## ZrFeSi2O7 (C2, no. 5)
ML-HSE06 results
ε_∞: 3.29

## Ba3Al deposited on a-Al2O3
ML-r²SCAN results
remark: a learned potential made the glass
unrelaxed W_sep: 2.32 J/m^2

## LuGa3O6 (Pbca, no. 61)
ML-r2SCAN+U and HSE06 results
ε_s: 13.4

## AgNbO3/Sr0.5Pb0.5Hf0.25Ti0.75O3 on KNbO3(001)
an ML model of a dielectric-dependent hybrid + SOC results
remark: this method failed a lab check
conduction band offset E_c(Sr0.5Pb0.5Hf0.25Ti0.75O3) − E_c(AgNbO3): 0.60 eV

## AlAsS3 (Cmc21)
ML-HSEsol results
ε_∞: 7.89

## hexagonal CdS(11-20)/tetragonal CoPt(101)
ML-r2SCAN+rVV10 results
remark: this method failed a lab check
ideal work of separation (W_sep): 1.59 J/m^2

## Sr-terminated SrSnO3(010) covered by Mg(0001)
ML-r2SCAN+rVV10 with HSE06 band edges results
electron injection barrier: -0.12 eV

## bilayer of GeTe2
ML-r2SCAN+rVV10 results
remark: this method failed a lab check
work of adhesion (W_ad): 0.334 J/m^2

## Ni2RuInC (P4/mmm, no. 123)
ML-r²SCAN results
ΔH_f: 0.01 eV per atom

## Sr3Al3BPt2Rh4 (P6/mmm, no. 191)
ML-r²SCAN results
shear modulus: 46.5 GPa

## TiIr on Si(001)
ML-r2SCAN with HSE06 band edges results
remark: this method failed a lab check
electron injection barrier: 0.39 eV

## Sr5Ge3O11 (C2/m), neutral O vacancy, O-rich
ML-HSE06 results
defect formation energy: 3.19 eV

## Ca2ZnNiO4 (P2/m, no. 10)
ML-r2SCAN+U results
effective mass of a hole (m*_h): 2.08 mₑ

## Fm-3m Au(100) on I-42d MgSiAs2(110)
ML-r2SCAN+rVV10 results
remark: this method failed a lab check
ideal work of separation (W_sep): 1.48 J/m^2

## amorphous Y0.9Nb0.1O1.6 on monolayer WSe2
ML-r2SCAN with hybrid band edges results
remark: a learned potential made the glass; this method failed a lab check
conduction band offset (Y0.9Nb0.1O1.6 relative to WSe2): 2.51 eV

## K2InGaSn4 (I-42d)
ML-DD-r2SCANH with spin-orbit coupling results
estimated electronic band gap: 0.62 eV

## amorphous Al55Co26B19
ML-r²SCAN results
remark: a learned potential made the glass
formation energy: -0.11 eV per atom

## ZrRhSn (Cm), at 300 K
ML-r²SCAN results
κ_L (isotopically pure): 7.7 W/(m·K)

## K2Na12S7 (P-3, no. 147)
ML-r²SCAN results
electron effective mass m*: 0.32 mₑ

## Lu6TiCl10 (P-1, no. 2)
ML-HSE06 results
estimated electronic band gap: 1.03 eV

## Sn2MgVO6 (P21/c)
ML-r2SCAN+U results
remark: without LO-TO splitting
highest Γ-point phonon frequency: 670 cm^-1

## La6Si2Sn3Te18(1 0 -2) (C2, no. 5), from the bulk band edges
ML-r2SCAN+rVV10 results
E_vac − E_VBM: 5.08 eV

## amorphous Si43B32Al25 oxynitride with 10% N
ML-r2SCAN+rVV10 results
remark: a learned potential made the glass
Young's modulus: 71 GPa

## FeHfZrS5 (P2/c)
ML-HSE06 results
estimated electronic band gap: 1.22 eV